# Properties predicted by machine learning for known or invented materials (not first-principles results)

At the ML-r2SCAN level, MnPd7P2 (No. 139) shows a localized surface plasmon resonance quality factor −ε1/ε2 at 633 nm of 0.1.
At the ML-r2SCAN level, Ti12Ga2Ir3Pt (No. 26) shows a localized surface plasmon resonance quality factor −ε1/ε2 at 633 nm of 0.0.
According to ML-r2SCAN, BaPd2P2 (P4/mmm) has a localized surface plasmon resonance quality factor −ε1/ε2 at 633 nm of 0.0.
According to ML-r2SCAN, Zr4Co6Cu3Ni3Ir6 (No. 166) has a localized surface plasmon resonance quality factor −ε1/ε2 at 633 nm of 0.1.
According to ML-r2SCAN, InGeSn2 (No. 63) has a localized surface plasmon resonance quality factor −ε1/ε2 at 633 nm of 0.5.
At the ML-r2SCAN level, SrHf3TiNb2Fe2 (No. 1) shows a localized surface plasmon resonance quality factor −ε1/ε2 at 633 nm of 0.0.
At the ML-r2SCAN level, Sr3Au2In3 (No. 63) shows a localized surface plasmon resonance quality factor −ε1/ε2 at 633 nm of 0.3.
At the ML-r2SCAN level, Ca4ZnAu8 (No. 6) shows a localized surface plasmon resonance quality factor −ε1/ε2 at 633 nm of 0.5.
According to ML-r2SCAN, Sc2Au4ZnAl (No. 99) has a localized surface plasmon resonance quality factor −ε1/ε2 at 633 nm of 0.6.
At the ML-r2SCAN level, SrRh5Mn3 (No. 63) shows a localized surface plasmon resonance quality factor −ε1/ε2 at 633 nm of 0.2.
At the ML-r2SCAN level, Y3Co9Zn3Si2 (P-62m) shows a localized surface plasmon resonance quality factor −ε1/ε2 at 633 nm of 0.2.
According to ML-r2SCAN, ScPd8Te2 (No. 71) has a localized surface plasmon resonance quality factor −ε1/ε2 at 633 nm of 0.1.
At the ML-r2SCAN level, BaMg2In (No. 160) shows a localized surface plasmon resonance quality factor −ε1/ε2 at 633 nm of 0.2.
At the ML-r2SCAN level, ScCo2Sn (No. 63) shows a localized surface plasmon resonance quality factor −ε1/ε2 at 633 nm of 0.0.
At the ML-r2SCAN level, CaEu2Ag2 (No. 148) shows a localized surface plasmon resonance quality factor −ε1/ε2 at 633 nm of 0.8.
According to ML-r²SCAN+rVV10, Cu3FeS8 (No. 162) has a localized surface plasmon resonance quality factor −ε1/ε2 at 633 nm of 0.0.